ML estimates for known or invented materials (not calculations):

ML-DFT-r2SCAN run on TaNiPt (Imm2) finished: ε2 at 1.5 eV excluding the intraband (Drude) term = 19.9
ML-DFT-r2SCAN run on TiOsMoRh (F-43m, no. 216) finished: ε2 at 1.5 eV excluding the intraband (Drude) term = 39.7
ML-DFT-r2SCAN run on Hf6Al4V2W3Au (P4/mmm, no. 123) finished: ε2 at 1.5 eV excluding the intraband (Drude) term = 27.6
ML-DFT-r2SCAN run on YZnSb4Pd3 (Pmn2_1, no. 31) finished: ε2 at 1.5 eV excluding the intraband (Drude) term = 23.4
ML-DFT-r2SCAN run on Ba4RhSn (C2/c, no. 15) finished: ε2 at 1.5 eV excluding the intraband (Drude) term = 15.0
ML-DFT-r2SCAN run on Hf4Co3Ni (R-3m, no. 166) finished: ε2 at 1.5 eV excluding the intraband (Drude) term = 16.2
ML-r2SCAN+rVV10 run on BaTl6In2As3O4 (P4mm, no. 99) finished: ε2 at 1.5 eV excluding the intraband (Drude) term = 4.79
ML-DFT-r2SCAN run on Y4B3 (P-3m1) finished: ε2 at 1.5 eV excluding the intraband (Drude) term = 16.4
ML-DFT-r2SCAN run on GdAl2Ge2 (P-3m1, no. 164) finished: ε2 at 1.5 eV excluding the intraband (Drude) term = 14.1
ML-DFT-r2SCAN run on Sc2Fe5B2As (P4/mbm) finished: ε2 at 1.5 eV excluding the intraband (Drude) term = 23.3
ML-DFT-r2SCAN run on Ni2Cu3Al4 (C2/m, no. 12) finished: ε2 at 1.5 eV excluding the intraband (Drude) term = 11.1
ML-DFT-r2SCAN run on CoPd2Al8 (C2/m, no. 12) finished: ε2 at 1.5 eV excluding the intraband (Drude) term = 26.9
ML-r2SCAN+rVV10 run on Y5CoBi2 (Pnma, no. 62) finished: ε2 at 1.5 eV excluding the intraband (Drude) term = 17.3
ML-DFT-r2SCAN run on Zr3WSi2 (Cm) finished: ε2 at 1.5 eV excluding the intraband (Drude) term = 24.8
ML-DFT-r2SCAN run on Y2Au3 (Cmcm, no. 63) finished: ε2 at 1.5 eV excluding the intraband (Drude) term = 18.3
ML-DFT-r2SCAN run on Sr15Zn2In3Ga7 (I4_1/acd, no. 142) finished: ε2 at 1.5 eV excluding the intraband (Drude) term = 21.7
ML-DFT-r2SCAN run on ScLaGa4 (Immm, no. 71) finished: ε2 at 1.5 eV excluding the intraband (Drude) term = 20.0
ML-DFT-r2SCAN run on ZnPdAl (P4/nmm, no. 129) finished: ε2 at 1.5 eV excluding the intraband (Drude) term = 17.8
ML-r2SCAN+rVV10 run on La2BiN (P4/nmm) finished: ε2 at 1.5 eV excluding the intraband (Drude) term = 6.00
ML-DFT-r2SCAN run on In3Pd4Ga (I4/mmm, no. 139) finished: ε2 at 1.5 eV excluding the intraband (Drude) term = 3.74
ML-DFT-r2SCAN run on SrLaP4 (Immm, no. 71) finished: ε2 at 1.5 eV excluding the intraband (Drude) term = 7.4
ML-DFT-r2SCAN run on MoRhPd2 (P4mm, no. 99) finished: ε2 at 1.5 eV excluding the intraband (Drude) term = 42.3
ML-DFT-r2SCAN run on Sr3Mg6Zn3PtAu4 (P2, no. 3) finished: ε2 at 1.5 eV excluding the intraband (Drude) term = 19.6
ML-DFT-r2SCAN run on La4InNi2Au (Pm, no. 6) finished: ε2 at 1.5 eV excluding the intraband (Drude) term = 23.9